# Predictions of a model fitted to DFT for real and hypothetical materials

With an ML model of a learned potential, we obtain for amorphous Si51Ta49 oxynitride with 37% N a density ρ of 5.3 g cm⁻³.

Calculations on amorphous Al67Ta29Ti4 oxynitride with 33% N with an ML model of a learned potential yield a density ρ of 5.0 g cm⁻³.

Calculations on amorphous germanium-tellurium-sulfur (41 at.% Ge, 26 at.% Te and 33 at.% S) with an ML model of a learned potential yield a density ρ of 4.2 g cm⁻³.

Calculations on amorphous germanium-silicon-tellurium-selenium (32 at.% Ge, 16 at.% Si, 23 at.% Te and 29 at.% Se) with an ML model of a learned potential yield a density ρ of 4.4 g cm⁻³.

Calculations on a-Si-Ti-Sc-O (cation ratio Si:Ti:Sc = 50:32:18) with an ML model of a learned potential yield a density ρ of 2.9 g cm⁻³.

With an ML model of a learned potential, we obtain for amorphous Al43Si44Y13 oxide a density ρ of 2.9 g cm⁻³.

Calculations on amorphous Ge25Ga41S34 with an ML model of a learned potential yield a density ρ of 4.1 g cm⁻³.

With an ML model of a learned potential, we obtain for a-Si-Sc-Ta-O (cation ratio Si:Sc:Ta = 42:41:17) a density ρ of 3.9 g cm⁻³.

Calculations on amorphous Si49Ti27Ta19Al5 oxide with an ML model of a learned potential yield a density ρ of 3.5 g cm⁻³.

With an ML model of a learned potential, we obtain for amorphous germanium-antimony-tellurium (16 at.% Ge, 30 at.% Sb and 54 at.% Te) a density ρ of 5.9 g cm⁻³.

With an ML model of a learned potential, we obtain for amorphous germanium-antimony-tellurium (35 at.% Ge, 6 at.% Sb and 59 at.% Te) a density ρ of 5.6 g cm⁻³.

With an ML model of a learned potential, we obtain for amorphous gallium-silicon-selenium (4 at.% Ga, 6 at.% Si and 90 at.% Se) a density ρ of 4.0 g cm⁻³.

Calculations on amorphous Mg-doped SiO<sub>2</sub> (19 cation % Mg) with an ML model of a learned potential yield a density ρ of 2.3 g cm⁻³.

With an ML model of a learned potential, we obtain for amorphous Sb43Si12Se21Te24 a density ρ of 5.1 g cm⁻³.

With an ML model of a learned potential, we obtain for a-Si<sub>14.1</sub>Al<sub>12.9</sub>Y<sub>11</sub>O<sub>57.6</sub>N<sub>4.3</sub> a density ρ of 3.5 g cm⁻³.

With an ML model of a learned potential, we obtain for a-Si<sub>24.4</sub>Y<sub>14.3</sub>O<sub>43.5</sub>N<sub>17.8</sub> a density ρ of 3.7 g cm⁻³.

With an ML model of a learned potential, we obtain for amorphous gallium-tin-selenium-sulfur (4 at.% Ga, 4 at.% Sn, 83 at.% Se and 9 at.% S) a density ρ of 4.0 g cm⁻³.

Calculations on amorphous germanium-tellurium-selenium (22 at.% Ge, 70 at.% Te and 8 at.% Se) with an ML model of a learned potential yield a density ρ of 5.2 g cm⁻³.

With an ML model of a learned potential, we obtain for amorphous Ta/La-doped Al<sub>2</sub>O<sub>3</sub> (7 cation % Ta and 3 cation % La) a density ρ of 3.6 g cm⁻³.

With an ML model of a learned potential, we obtain for amorphous arsenic-tellurium-selenium (20 at.% As, 29 at.% Te and 51 at.% Se) a density ρ of 4.7 g cm⁻³.

Calculations on amorphous Ta68Al32 oxide with an ML model of a learned potential yield a density ρ of 5.8 g cm⁻³.

With an ML model of a learned potential, we obtain for a-Ga<sub>30.9</sub>Ta<sub>7.3</sub>O<sub>56.2</sub>N<sub>5.6</sub> a density ρ of 5.1 g cm⁻³.

Calculations on amorphous Ge14Sb8As5S73 with an ML model of a learned potential yield a density ρ of 2.7 g cm⁻³.

With an ML model of a learned potential, we obtain for a-Si<sub>16.9</sub>Ta<sub>10.8</sub>Al<sub>8.3</sub>O<sub>46.1</sub>N<sub>17.9</sub> a density ρ of 4.4 g cm⁻³.

Calculations on a-Mg<sub>19</sub>Si<sub>17.4</sub>Ta<sub>4</sub>O<sub>50.6</sub>N<sub>8.9</sub> with an ML model of a learned potential yield a density ρ of 3.5 g cm⁻³.

With an ML model of a learned potential, we obtain for amorphous germanium-antimony-tellurium-selenium (8 at.% Ge, 5 at.% Sb, 47 at.% Te and 40 at.% Se) a density ρ of 5.1 g cm⁻³.

Calculations on amorphous Si36Ta35La29 oxynitride with 34% N with an ML model of a learned potential yield a density ρ of 6.0 g cm⁻³.

Calculations on a-Si<sub>19.1</sub>Y<sub>19.1</sub>O<sub>51.2</sub>N<sub>10.5</sub> with an ML model of a learned potential yield a density ρ of 4.0 g cm⁻³.

Calculations on amorphous gallium-silicon-selenium-sulfur (28 at.% Ga, 5 at.% Si, 32 at.% Se and 35 at.% S) with an ML model of a learned potential yield a density ρ of 3.6 g cm⁻³.

Calculations on a-Te<sub>23.6</sub>Mg<sub>18.5</sub>O<sub>42.3</sub>N<sub>15.6</sub> with an ML model of a learned potential yield a density ρ of 4.3 g cm⁻³.

With an ML model of a learned potential, we obtain for a-Si<sub>27.3</sub>Sr<sub>3.7</sub>Ta<sub>3.3</sub>Ti<sub>2.6</sub>O<sub>46.1</sub>N<sub>17.1</sub> a density ρ of 3.3 g cm⁻³.

With an ML model of a learned potential, we obtain for amorphous germanium-silicon-antimony-tellurium-sulfur (31 at.% Ge, 18 at.% Si, 12 at.% Sb, 19 at.% Te and 20 at.% S) a density ρ of 4.2 g cm⁻³.